Rough figures, taken from calculations and perturbed at random

approximate r2SCAN run on LaAlO3, -1 state of interstitial Au atoms, rhombohedral finished: energy barrier for diffusion (excluding formation) (within the (1 -1 2) plane) = 0.63 eV
approximate HSE06 run on 4H-SiC, B on C's site next to O on C's site finished: defect-pair binding energy for B_C(-1) + O_C(+1) → B_C–O_C(0) = 0.84 eV
approximate HSE06 run on m-ZrO2, nearest-neighbor pair of substitutional yttrium on the zirconium sublattice and gallium replacing a zirconium atom (remark: the host may rearrange around Ga_Zr–Y_Zr(0); the host may rearrange around Ga_Zr(+1)) finished: fixed-charge binding energy for Ga_Zr(+1) + Y_Zr(-1) → Ga_Zr–Y_Zr(0) = 2.41 eV
approximate HSE06 run on diamond-cubic Ge (Fd-3m), complex of interstitial F and a F_i interstitial finished: binding energy of the pair in charge state 0 = 0.38 eV
approximate HSE06 run on B4 ZnO, nearest-neighbour configuration of the Zn monovacancy and substitutional N on the O site (remark: N_O–v_Zn can rearrange into a lower defect) finished: binding energy when E_F lies at the conduction band's bottom = -0.4 eV
approximate HSE06 run on hexagonal La2O3, oxygen atom at an interstitial site beside interstitial hydrogen (remark: the host may rearrange around H_i–O_i(-3); H_i–O_i(-3) may not be converged) finished: (-1/-3) level measured from the valence band maximum = 3.69 eV
approximate HSE06 run on ferroelectric orthorhombic HfO2, O_i defect with O at an interstitial site as its nearest neighbour (remark: O_i–O_i(-4) may not be converged) finished: Fermi-level-dependent binding energy at the conduction band's bottom = 0.64 eV
approximate HSE06 run on fluorite CaF2, Na at a Ca site next to O substituting for F (remark: the host may rearrange around Na_Ca–O_F(0); the host may rearrange around O_F(+1)) finished: complex binding energy, Na_Ca(-1) + O_F(+1) → Na_Ca–O_F(0) = 0.95 eV
approximate r2SCAN run on TiC (Fm-3m), H on interstitial sites, rock-salt finished: migration barrier (in all three dimensions) = 0.06 eV
approximate HSE06 run on β-Si3N4, C_Si-C_Si complex finished: binding energy at E_F = mid-gap = -0.26 eV
approximate HSE06 run on rutile TiO2, single Nb atom replacing Ti directly beside a vacancy left by a missing Ti atom (remark: sensitive to the host's soft mode) finished: equilibrium binding energy at mid-gap = -0.24 eV
approximate HSE06 run on low quartz (SiO2), sulfur on the oxygen site paired with a potassium interstitial (remark: the host may rearrange around S_O–K_i(0)) finished: charge-neutral pair binding energy = 0.73 eV
approximate HSE06 run on bulk 2H-WS2, V_W vacancy finished: position of the -1/-2 level above the VBM = 0.23 eV
approximate r2SCAN run on GaAs, Si interstitial carrying total charge 0, zinc-blende finished: energy barrier for diffusion (excluding formation) (in all three dimensions) = 0.21 eV
approximate HSE06 run on ZnS (F-43m), Mn in interstitial configuration, q = +2, zinc-blende, unpaired electrons: 5 finished: rate-limiting migration barrier (in all three dimensions) = 0.58 eV
approximate HSE06 run on bixbyite Y2O3, substitutional F on the O sublattice next to Ge at an Y site finished: reaction energy gain for F_O(-1) + Ge_Y(-1) → F_O–Ge_Y(-2) = 1.16 eV
approximate HSE06 run on alpha-quartz GeO2, P_Ge substitution paired with a vacant O site (remark: P_Ge–v_O(0) is lower with its parts further apart) finished: neutral complex dissociation energy = -0.05 eV
approximate HSE06 run on C (Fd-3m), Sn in place of one C atom beside Sn at a C site (remark: Sn_C–Sn_C(0) may not be converged) finished: binding energy (positive if they attract) (Fermi level at mid-gap) = -4.28 eV
approximate HSE06 run on bixbyite In2O3, single W atom replacing In next to Hf on the In sublattice (remark: Hf_In–W_In(+4) may not be converged) finished: E(+4/+3) − E_VBM = 2.12 eV
approximate HSE06 run on wurtzite GaN (P63mc), F interstitial directly beside Li occupying one Ga site (remark: Li_Ga–F_i(+1) can rearrange into a lower defect; Li_Ga–F_i(0) can rearrange into a lower defect; Li_Ga–F_i can rearrange into a lower defect) finished: location of ε(+1/0) above the valence band edge = 0.51 eV
approximate HSE06 run on romarchite (SnO), Y on Sn's site next to interstitial H (remark: at or just beyond a band edge in HSE06) finished: +2/0 ionization level above the VBM = -0.39 eV
approximate HSE06 run on wurtzite AlN (P63mc), Cd substituting for Al finished: 0/-1 transition level relative to the CBM (downward) = 4.44 eV
approximate HSE06 run on bulk 2H-MoS2, complex of F substituting for S and a F atom occupying a S site (remark: F_S–F_S(+2) has its parts in two layers) finished: binding energy for F_S(+1) + F_S(+1) → F_S–F_S(+2) = 0.06 eV
approximate HSE06 run on β-Ga2O3, nearest-neighbor pair of a vacant oxygen site and a Ca_Ga substitution finished: transition level above valence band (+1/-1) = 2.6 eV